Output of a DFT surrogate for materials that may not exist (not calculations).

Formula & Space group & Case & Method & Remark & Result \\
\hline
BiGaTeO6 & P312 & interstitial H, in the growth that favours it most & ML-r2SCAN with HSE06 band edges & further charges may be stable & ΔE$_f$(q = +1) with the Fermi energy at the VBM -1.0 eV \\
ScAu2ZnGa2 & P-3m1 & - & ML-DFT-r2SCAN & - & lightness (L*) 79 \\
hexagonal Au2 Cr2 Cu4 Nb2 O17 & P6$_3$mc, No. 186 & - & ML-r2SCAN+U & - & m$_h$* (DOS) 7 mₑ \\
Cu2ZnSiTe3S & Cm & - & ML-DFT-r2SCAN & - & largest effective transverse piezoelectric coefficient of a clamped film 0.11 C/m2 \\